Task: estimate the ML-r2SCAN+rVV10 result for amorphous Hf0.51Pb0.49O0.936N0.382 (remark: a learned potential made the glass).
Answer: modulus of elasticity 75 GPa